ML estimates for materials that may not exist (not first-principles results):

When melt-quenched amorphous Si-Y-Zr-La-O (cation ratio Si:Y:Zr:La = 30:29:23:18) is calculated with ML-r²SCAN+rVV10 (remark: a learned potential made the glass), the ΔE_form is -3.56 eV atom⁻¹.

When rhombohedral LiScSe2(10-14) [R-3m] (from the bulk band edges) is calculated with ML-r2SCAN meta-GGA, the ionisation energy is 5.32 eV.

When melt-quenched amorphous tin-germanium-selenium (32 at.% Sn, 29 at.% Ge and 39 at.% Se) is calculated with ML-r²SCAN+rVV10 (remark: a learned potential made the glass), the elastic modulus is 34.5 GPa.

When the (100) surface of Ti3SiO8 [P-421m] is calculated with ML-r2SCAN meta-GGA, the ionisation energy is 7.85 eV.

When ZrScPd3S6 [P3m1] is calculated with ML-r2SCAN meta-GGA, the shear modulus is 22.4 GPa.

When an orthorhombic Cu3Sn (100)/trigonal Si3N4 (10-10) Schottky contact is calculated with ML-r²SCAN+rVV10 with HSE06 band edges (remark: this method failed a lab check), the electron Schottky barrier is 4.30 eV.

We ran ML-r²SCAN+U on tetragonal La2ZnO4 [P4_2/ncm] and found that its shear modulus is 54 GPa.

When monoclinic PtSiS4 [P2/m] is calculated with ML-r²SCAN+rVV10, the shear modulus is 31.0 GPa.

When tetragonal AgTeOH3 [P4_2/n] is calculated with ML-HSE06 hybrid DFT, the estimated band gap E_g is 2.55 eV.

We ran ML-r²SCAN+rVV10 on monoclinic Sn7WO16 [C2] and found that its incompressibility is 206 GPa.

We ran ML-r²SCAN+rVV10 on melt-quenched amorphous Si-Y-Lu-O (cation ratio Si:Y:Lu = 51:43:6) (remark: a learned potential made the glass) and found that its volumetric mass density is 4.10 g/cm3.

When the (110) surface of Li2HfSi6TeO15 [I4] is calculated with ML-r2SCAN meta-GGA, the specific surface energy is 1.00 J/m².

When cubic TaNb2ZnC [Pm-3m] is calculated with ML-r2SCAN meta-GGA, the Drude plasma energy ħΩ_p is 3.79 eV.

When cubic MgTe2(111) [Pa-3] is calculated with ML-r2SCAN meta-GGA, the specific surface energy is 0.40 J/m².

When orthorhombic Ca6RhPt [Amm2] is calculated with ML-r²SCAN+rVV10, the estimated band gap E_g is 0.00 eV.

When tetragonal HgCdTe2 [P4_2/m] is calculated with ML-r²SCAN+rVV10, the electron effective mass m* is 0.31 mₑ.

When N_{O} in orthorhombic CaC2O4 [Pmna] is calculated with ML-DD-RSH-CAM (remark: further charges may be stable), the (0/-) acceptor level above the valence band is 5.30 eV.

When monolayer PtSe2 on CuZn(110) is calculated with ML-r²SCAN+rVV10 with HSE06 band edges (remark: this method failed a lab check), the electron Schottky barrier is 0.89 eV.

When monoclinic Al2TiO5 [Cc] is calculated with ML-r2SCAN meta-GGA, the electronic dielectric constant is 4.18.

When Sc3Cu3Bi4 [I-43d] is calculated with ML-r²SCAN+rVV10 (remark: without LO-TO splitting), the top zone-centre optical mode is 220 cm⁻¹.

We ran ML-r²SCAN and HSE06 on rhombohedral HgAgF6 [R-3] and found that its low-frequency dielectric constant is 8.2.

When ReP4 [Cc] is calculated with ML-HSE06 hybrid DFT, the electronic dielectric constant is 14.2.

We ran ML-r²SCAN0 on Zn2Si3O8 [P4332] and found that its electronic dielectric constant is 2.94.

We ran ML-r²SCAN+rVV10 on Ra3GeO [I41/a] and found that its shear modulus is 16.0 GPa.